{"formula": "SrCa2O3", "sg": "Cmmm", "case": "Sr migration by the vacancy mechanism, charge: 2, path: the easiest", "xc": "ML-HSE06 on a learned potential's paths", "migration energy [eV]": 1.74}
{"formula": "strontium gold arsenide (SrAuAs)", "sg": "P6₃/mmc, hexagonal", "case": "diffusion of interstitial arsenic, path: the easiest", "xc": "ML-r²SCAN+rVV10 on a learned potential's paths", "migration energy [eV]": 0.32}
{"formula": "strontium copper telluride (SrCuTe₂)", "sg": "P4/mmm, tetragonal", "case": "diffusion of interstitial tellurium, path: the easiest", "xc": "ML-r²SCAN on a learned potential's paths", "migration energy [eV]": 0.16}
{"formula": "gadolinium thulium molybdenum oxide (Gd₇TmMo₁₂O₄₈)", "sg": "Cm, monoclinic", "case": "gadolinium diffusion via vacancies, ion charge: 2, path: the easiest", "xc": "ML-HSE06 on a learned potential's paths", "migration energy [eV]": 2.36}
{"formula": "In₈SbAs₇", "sg": "F4̄3m, cubic", "case": "indium diffusion via vacancies, ion charge: 3, path: the easiest", "xc": "ML-r²SCAN on a learned potential's paths", "migration energy [eV]": 1.64}
{"formula": "CaLaMo2O6", "sg": "Pm", "case": "La migration by the interstitial mechanism, charge: 2, path: the easiest", "xc": "ML-r²SCAN+U on a learned potential's paths", "migration energy [eV]": 1.37}
{"formula": "neodymium nickel antimonide (NdNi₄Sb₁₂)", "sg": "Im3̄, cubic", "case": "neodymium diffusion via vacancies, path: the easiest", "xc": "ML-r²SCAN on a learned potential's paths", "migration energy [eV]": 3.15}
{"formula": "CuGa₃P₂S₂", "sg": "Pm, monoclinic", "case": "diffusion of interstitial copper, ion charge: 1, path: the easiest", "xc": "ML-r²SCAN on a learned potential's paths", "migration energy [eV]": 0.13}
{"formula": "potassium erbium sulfide (KErS₂)", "sg": "P6₃/mmc, hexagonal", "case": "diffusion of interstitial sulfur, path: the easiest", "xc": "ML-HSE06 on a learned potential's paths", "migration energy [eV]": 0.44}
{"formula": "barium copper indium sulfide (Ba₂CuInS₄)", "sg": "C222, orthorhombic", "case": "diffusion of interstitial copper, ion charge: 1, path: the easiest", "xc": "ML-r²SCAN+rVV10 on a learned potential's paths", "migration energy [eV]": 0.26}
{"formula": "SrNi₅MoP₂O₁₆", "sg": "P1̄, triclinic", "case": "strontium diffusion via vacancies, ion charge: 2, path: the easiest", "xc": "ML-r²SCAN+U on a learned potential's paths", "migration energy [eV]": 1.96}
{"formula": "Co3GaAl2", "sg": "P4/mmm", "case": "Co migration by the interstitial mechanism, path: the easiest", "xc": "ML-r²SCAN on a learned potential's paths", "migration energy [eV]": 0.35}
{"formula": "gadolinium yttrium indium oxide (GdY₅In₂O₁₂)", "sg": "Pm, monoclinic", "case": "oxygen diffusion via vacancies, ion charge: -2, path: the easiest", "xc": "ML-r²SCAN on a learned potential's paths", "migration energy [eV]": 0.64}
{"formula": "Te₆O", "sg": "P3̄1c, trigonal", "case": "diffusion of interstitial oxygen, path: the easiest", "xc": "ML-r²SCAN on a learned potential's paths", "migration energy [eV]": 0.61}
{"formula": "Sr₃Sc₂O₅S", "sg": "P4/mmm, tetragonal", "case": "oxygen diffusion via vacancies, ion charge: -2, path: the easiest", "xc": "ML-r²SCAN on a learned potential's paths", "migration energy [eV]": 0.56}
{"formula": "CeCd₃As₄P₄", "sg": "F4̄3m, cubic", "case": "cadmium diffusion via vacancies, ion charge: 2, path: the easiest", "xc": "ML-HSE06 on a learned potential's paths", "migration energy [eV]": 0.99}
{"formula": "Sb₂S₃", "sg": "P2₁3, cubic", "case": "sulfur diffusion via vacancies, ion charge: -2, path: the easiest", "xc": "ML-r²SCAN+rVV10 on a learned potential's paths", "migration energy [eV]": 0.61}
{"formula": "SeSn", "sg": "P6₃/mmc, hexagonal", "case": "diffusion of interstitial selenium, path: the easiest", "xc": "ML-r²SCAN on a learned potential's paths", "migration energy [eV]": 0.36}
{"formula": "CdGaSbSe", "sg": "P2₁, monoclinic", "case": "cadmium diffusion via vacancies, ion charge: 2, path: the easiest", "xc": "ML-r²SCAN+rVV10 on a learned potential's paths", "migration energy [eV]": 0.82}
{"formula": "La2O2Te", "sg": "P63/mmc", "case": "La migration by the interstitial mechanism, charge: 1, path: the easiest", "xc": "ML-r²SCAN on a learned potential's paths", "migration energy [eV]": 1.27}
{"formula": "Sr₂CoO₂Cl₂", "sg": "I4/mmm, tetragonal", "case": "chlorine diffusion via vacancies, ion charge: 2, path: the easiest", "xc": "ML-r²SCAN+rVV10 on a learned potential's paths", "migration energy [eV]": 0.96}
{"formula": "LaLuO3", "sg": "R3c", "case": "O migration by the vacancy mechanism, charge: -2, path: the easiest", "xc": "ML-r²SCAN on a learned potential's paths", "migration energy [eV]": 0.55}
{"formula": "C₁₄H₁₄AgN₅O₃", "sg": "P2/c, monoclinic", "case": "silver diffusion via vacancies, ion charge: 1, path: the easiest", "xc": "ML-r²SCAN+rVV10 on a learned potential's paths", "migration energy [eV]": 1.70}
{"formula": "Sr2GeO4", "sg": "Pbam", "case": "Sr migration by the vacancy mechanism, charge: 2, path: the easiest", "xc": "ML-r²SCAN on a learned potential's paths", "migration energy [eV]": 0.59}
{"formula": "TiSi2", "sg": "P6222", "case": "Si migration by the vacancy mechanism, path: the easiest", "xc": "ML-r²SCAN on a learned potential's paths", "migration energy [eV]": 0.33}
{"formula": "intermetallic AgZnAl₂", "sg": "R3̄m, rhombohedral", "case": "silver diffusion via vacancies, path: the easiest", "xc": "ML-r²SCAN on a learned potential's paths", "migration energy [eV]": 0.84}
{"formula": "magnesium nickel antimonide (MgNi₄Sb)", "sg": "F4̄3m, cubic", "case": "diffusion of interstitial magnesium, path: the easiest", "xc": "ML-r²SCAN on a learned potential's paths", "migration energy [eV]": 0.55}
{"formula": "Zn4SnO5", "sg": "Pmn21", "case": "O migration by the vacancy mechanism, charge: -2, path: the easiest", "xc": "ML-HSE06 on a learned potential's paths", "migration energy [eV]": 1.00}
{"formula": "intermetallic LaPdPt₂", "sg": "R3̄m, rhombohedral", "case": "diffusion of interstitial platinum, path: the easiest", "xc": "ML-r²SCAN on a learned potential's paths", "migration energy [eV]": 1.03}
{"formula": "magnesium chloride (MgCl₂)", "sg": "I4₁/amd, tetragonal", "case": "diffusion of interstitial magnesium, ion charge: 2, path: the easiest", "xc": "ML-HSE06 on a learned potential's paths", "migration energy [eV]": 0.69}
{"formula": "Be₄DyO(BO₃)₃", "sg": "Cm, monoclinic", "case": "beryllium diffusion via vacancies, ion charge: 2, path: the easiest", "xc": "ML-HSE06 on a learned potential's paths", "migration energy [eV]": 1.55}
{"formula": "cobalt gallium oxide (Co₃GaO₂)", "sg": "P4/mmm, tetragonal", "case": "diffusion of interstitial cobalt, path: the easiest", "xc": "ML-r²SCAN on a learned potential's paths", "migration energy [eV]": 0.71}